| Formula | Space group | Functional | Phonon-limited resistivity at 300 K [μΩ cm] |
|---|---|---|---|
| Sc5CaAs5 | C2/m | ML-r²SCAN | 33.4 |
| Al3Co2Sn3Mo4 | Amm2 | ML-r²SCAN | 102 |
| LaAlGe (lanthanum aluminum germanide) | P-6m2 | ML-r²SCAN | 37.1 |
| PrCo2B2C | R3m | ML-r²SCAN | 32.0 |